# ML estimates for known or invented materials (not simulated directly)

Formula & Symmetry & Functional & Formation energy per atom [eV per atom] \\
\hline
MoMnCrAl & F-43m & ML-DFT-r2SCAN & -0.07 \\
Ti2Fe2Co2ZnAl & P-4m2 & ML-DFT-r2SCAN & -0.25 \\
AsPO5 & P212121 & ML-r2SCAN0 & -1.81 \\
C10H5Cl2NO2 & P63/mmc & ML-r2SCAN+rVV10 & -0.14 \\